Estimates, from a fitted model

# ML-estimated volume per atom [Å³/atom]; ML-estimated point of fusion [K]; ML-estimated bulk modulus [gigapascals]
K4LiReO6 is 15.4 1069 43.4
BaNa2Sn4 (Ima2) is 32 860 27.3
Cl12Cs4InSb is 32 755 10.8
CrFS is 15.2 1290 42.5
I4Mn6O2 is 24 1198 29.3
Mn6Si2PdO9 is 12.0 1615 124
HgH6In6N2Br2F is 18.3 603 28.1
Ga13Mg is 18.7 481 58